Values estimated by a neural network for materials that may not exist (not first-principles results)

| Formula | Method | Remark | Work of separation [J/m2] |
|---|---|---|---|
| Bi(0001)/GaN(10−10) (wurtzite structure) interface | ML-r2SCAN+rVV10 | this method failed a lab check | 0.59 |
| Al(001)/Zr-ended Zr2SnC(0001) (211 MAX structure) interface | ML-r2SCAN+rVV10 | this method failed a lab check | 3.66 |
| Pb(001) on Mo-ended Mo2B(001) (CuAl2 structure) | ML-r2SCAN+rVV10 | this method failed a lab check | 2.49 |
| Cr(110) on Si-ended Ti3SiC2(0001) (312 MAX structure) | ML-r2SCAN+rVV10 | this method failed a lab check | 4.18 |
| NiAl(110)/CaSnO3(001) (orthorhombic perovskite structure) interface | ML-r2SCAN+rVV10 | this method failed a lab check | 2.05 |
| Os(0001)/TaN(110) (rock salt structure) interface | ML-r2SCAN+rVV10 | this method failed a lab check | 4.83 |
| CuZn(110)/TiSi(110) (FeB structure) interface | ML-r2SCAN+rVV10 | this method failed a lab check | 2.53 |
| Sn(100)/IrO2(101) (rutile structure) interface | ML-r2SCAN+rVV10 | this method failed a lab check | 1.98 |